{"formula": "junction between KxNa1−xTaO3 (x = 0.5) and LaLuO3 grown on AgTaO3(001)", "xc": "an ML model of a dielectric-dependent hybrid + SOC", "remark": "this method failed a lab check", "VBO (K0.5Na0.5TaO3 relative to LaLuO3) [eV]": -0.7}
{"formula": "junction between SrxPb1−xHfO3 (x = 0.5) and KTaO3 grown on SrTiO3(001)", "xc": "an ML model of a dielectric-dependent hybrid + SOC", "remark": "this method failed a lab check", "VBO (Sr0.5Pb0.5HfO3 relative to KTaO3) [eV]": 1.2}
{"formula": "KNb0.75Sb0.25O3/KTaO3 on PrScO3(001)", "xc": "an ML model of a dielectric-dependent hybrid + SOC", "remark": "this method failed a lab check", "VBO (KNb0.75Sb0.25O3 relative to KTaO3) [eV]": 0.0}
{"formula": "junction between β-Al1.25In0.25Ga0.5O3 and β-Al1.5In0.25Ga0.25O3 grown on β-AlIn0.25Ga0.75O3(−201)", "xc": "an ML model of a dielectric-dependent hybrid + SOC", "remark": "this method failed a lab check", "VBO (β-Al1.25In0.25Ga0.5O3 relative to β-Al1.5In0.25Ga0.25O3) [eV]": 0.1}
{"formula": "β-Al1.25Ga0.75O3/β-Al0.5Ga1.5O3 on β-Ga2O3(−201)", "xc": "an ML model of a dielectric-dependent hybrid + SOC", "remark": "this method failed a lab check", "VBO (β-Al1.25Ga0.75O3 relative to β-Al0.5Ga1.5O3) [eV]": -0.2}
{"formula": "junction between PbTiO3 and PbZrxTi1−xO3 (x = 0.25) grown on BaSn0.25Ti0.75O3(001)", "xc": "an ML model of a dielectric-dependent hybrid + SOC", "remark": "this method failed a lab check", "VBO (PbTiO3 relative to PbZr0.25Ti0.75O3) [eV]": 0.1}
{"formula": "SrSn0.5Ti0.5O3/SrSnO3 on YScO3(001)", "xc": "an ML model of a dielectric-dependent hybrid + SOC", "remark": "this method failed a lab check", "VBO (SrSn0.5Ti0.5O3 relative to SrSnO3) [eV]": 0.4}
{"formula": "junction between BaSnO3 and CaTiO3 grown on Ba0.5Pb0.5TiO3(001)", "xc": "an ML model of a dielectric-dependent hybrid + SOC", "remark": "this method failed a lab check", "VBO (BaSnO3 relative to CaTiO3) [eV]": -0.8}
{"formula": "junction between β-AlInxGa1−xO3 (x = 0.25) and β-Al1.25In0.25Ga0.5O3 grown on β-Al1.5Ga0.5O3(010)", "xc": "an ML model of a dielectric-dependent hybrid + SOC", "remark": "this method failed a lab check", "VBO (β-AlIn0.25Ga0.75O3 relative to β-Al1.25In0.25Ga0.5O3) [eV]": 0.1}
{"formula": "junction between β-(AlxGa1−x)2O3 (x = 0.375) and β-AlGaO3 grown on β-Al1.25Ga0.75O3(−201)", "xc": "an ML model of a dielectric-dependent hybrid + SOC", "remark": "this method failed a lab check", "VBO (β-Al0.75Ga1.25O3 relative to β-AlGaO3) [eV]": 0.1}
{"formula": "junction between YxBi1−xScO3 (x = 0.5) and KxAg1−xNbO3 (x = 0.5) grown on SrTiO3(001)", "xc": "an ML model of a dielectric-dependent hybrid + SOC", "remark": "this method failed a lab check", "VBO (Y0.5Bi0.5ScO3 relative to K0.5Ag0.5NbO3) [eV]": 0.6}
{"formula": "junction between PbZrxTi1−xO3 (x = 0.25) and SrZrxSn1−xO3 (x = 0.75) grown on SrSn0.75Ti0.25O3(001)", "xc": "an ML model of a dielectric-dependent hybrid + SOC", "remark": "this method failed a lab check", "VBO (PbZr0.25Ti0.75O3 relative to SrZr0.75Sn0.25O3) [eV]": 1.5}
{"formula": "junction between β-AlGaO3 and β-AlInxGa1−xO3 (x = 0.25) grown on β-InGaO3(010)", "xc": "an ML model of a dielectric-dependent hybrid + SOC", "remark": "this method failed a lab check", "VBO (β-AlGaO3 relative to β-AlIn0.25Ga0.75O3) [eV]": 0.1}
{"formula": "junction between β-(AlxGa1−x)2O3 (x = 0.375) and β-Al0.25In0.25Ga1.5O3 grown on β-Al0.75In0.5Ga0.75O3(−201)", "xc": "an ML model of a dielectric-dependent hybrid + SOC", "remark": "this method failed a lab check", "VBO (β-Al0.75Ga1.25O3 relative to β-Al0.25In0.25Ga1.5O3) [eV]": -0.1}
{"formula": "junction between LaScO3 and Ba0.5Pb0.5Hf0.25Ti0.75O3 grown on La0.5Bi0.5ScO3(001)", "xc": "an ML model of a dielectric-dependent hybrid + SOC", "remark": "this method failed a lab check", "VBO (LaScO3 relative to Ba0.5Pb0.5Hf0.25Ti0.75O3) [eV]": -0.6}
{"formula": "junction between β-AlInxGa1−xO3 (x = 0.5) and β-Al1.25In0.25Ga0.5O3 grown on β-Al0.25Ga1.75O3(−201)", "xc": "an ML model of a dielectric-dependent hybrid + SOC", "remark": "this method failed a lab check", "VBO (β-AlIn0.5Ga0.5O3 relative to β-Al1.25In0.25Ga0.5O3) [eV]": 0.4}
{"formula": "PbGeO3/NaTa0.5Sb0.5O3 on KNbO3(001)", "xc": "an ML model of a dielectric-dependent hybrid + SOC", "remark": "this method failed a lab check", "VBO (PbGeO3 relative to NaTa0.5Sb0.5O3) [eV]": 1.3}
{"formula": "junction between BaxSr1−xHfO3 (x = 0.5) and LaScO3 grown on BaSnO3(001)", "xc": "an ML model of a dielectric-dependent hybrid + SOC", "remark": "this method failed a lab check", "VBO (Ba0.5Sr0.5HfO3 relative to LaScO3) [eV]": -0.5}
{"formula": "β-Al0.75In0.25GaO3/β-Al0.5Ga1.5O3 on β-Ga2O3(010)", "xc": "an ML model of a dielectric-dependent hybrid + SOC", "remark": "this method failed a lab check", "VBO (β-Al0.75In0.25GaO3 relative to β-Al0.5Ga1.5O3) [eV]": -0.1}
{"formula": "junction between β-(AlxGa1−x)2O3 (x = 0.625) and β-AlxIn1−xGaO3 (x = 0.75) grown on β-Al0.75Ga1.25O3(001)", "xc": "an ML model of a dielectric-dependent hybrid + SOC", "remark": "this method failed a lab check", "VBO (β-Al1.25Ga0.75O3 relative to β-Al0.75In0.25GaO3) [eV]": -0.2}
{"formula": "junction between YScO3 and SrZrxSn1−xO3 (x = 0.5) grown on Ba0.5Sr0.5Sn0.25Ge0.75O3(001)", "xc": "an ML model of a dielectric-dependent hybrid + SOC", "remark": "this method failed a lab check", "VBO (YScO3 relative to SrZr0.5Sn0.5O3) [eV]": 0.8}
{"formula": "junction between β-(AlxGa1−x)2O3 (x = 0.375) and β-Al0.25In0.5Ga1.25O3 grown on β-Al0.75Ga1.25O3(010)", "xc": "an ML model of a dielectric-dependent hybrid + SOC", "remark": "this method failed a lab check", "VBO (β-Al0.75Ga1.25O3 relative to β-Al0.25In0.5Ga1.25O3) [eV]": -0.2}
{"formula": "β-Al1.25In0.5Ga0.25O3/β-Al0.75In0.5Ga0.75O3 on β-Ga2O3(010)", "xc": "an ML model of a dielectric-dependent hybrid + SOC", "remark": "this method failed a lab check", "VBO (β-Al1.25In0.5Ga0.25O3 relative to β-Al0.75In0.5Ga0.75O3) [eV]": -0.2}
{"formula": "β-Ga2O3/β-Al1.25Ga0.75O3 on β-Ga2O3(001)", "xc": "an ML model of a dielectric-dependent hybrid + SOC", "remark": "this method failed a lab check", "VBO (β-Ga2O3 relative to β-Al1.25Ga0.75O3) [eV]": 0.2}
{"formula": "junction between β-AlGaO3 and β-Ga2O3 grown on β-AlIn0.25Ga0.75O3(−201)", "xc": "an ML model of a dielectric-dependent hybrid + SOC", "remark": "this method failed a lab check", "VBO (β-AlGaO3 relative to β-Ga2O3) [eV]": -0.2}
{"formula": "junction between β-Ga2O3 and β-(AlxGa1−x)2O3 (x = 0.75) grown on β-Al0.5Ga1.5O3(001)", "xc": "an ML model of a dielectric-dependent hybrid + SOC", "remark": "this method failed a lab check", "VBO (β-Ga2O3 relative to β-Al1.5Ga0.5O3) [eV]": 0.3}
{"formula": "junction between β-Ga2O3 and β-(AlxGa1−x)2O3 (x = 0.125) grown on β-In0.25Ga1.75O3(001)", "xc": "an ML model of a dielectric-dependent hybrid + SOC", "remark": "this method failed a lab check", "VBO (β-Ga2O3 relative to β-Al0.25Ga1.75O3) [eV]": 0.0}
{"formula": "junction between Y0.5Bi0.5Sc0.5In0.5O3 and Sr0.5Ca0.5Hf0.5Sn0.5O3 grown on SrTiO3(001)", "xc": "an ML model of a dielectric-dependent hybrid + SOC", "remark": "this method failed a lab check", "VBO (Y0.5Bi0.5Sc0.5In0.5O3 relative to Sr0.5Ca0.5Hf0.5Sn0.5O3) [eV]": 1.7}
{"formula": "junction between BaxPb1−xHfO3 (x = 0.5) and KTaO3 grown on SrSnO3(001)", "xc": "an ML model of a dielectric-dependent hybrid + SOC", "remark": "this method failed a lab check", "VBO (Ba0.5Pb0.5HfO3 relative to KTaO3) [eV]": 0.6}
{"formula": "junction between β-(InxGa1−x)2O3 (x = 0.125) and β-(AlxIn1−x)2O3 (x = 0.75) grown on β-Al1.5In0.5O3(010)", "xc": "an ML model of a dielectric-dependent hybrid + SOC", "remark": "this method failed a lab check", "VBO (β-In0.25Ga1.75O3 relative to β-Al1.5In0.5O3) [eV]": 0.2}
{"formula": "junction between SrZrxHf1−xO3 (x = 0.25) and KxAg1−xTaO3 (x = 0.5) grown on AgSbO3(001)", "xc": "an ML model of a dielectric-dependent hybrid + SOC", "remark": "this method failed a lab check", "VBO (SrZr0.25Hf0.75O3 relative to K0.5Ag0.5TaO3) [eV]": -0.6}
{"formula": "junction between SrZrO3 and BiInxLu1−xO3 (x = 0.25) grown on SrTiO3(001)", "xc": "an ML model of a dielectric-dependent hybrid + SOC", "remark": "this method failed a lab check", "VBO (SrZrO3 relative to BiIn0.25Lu0.75O3) [eV]": -1.5}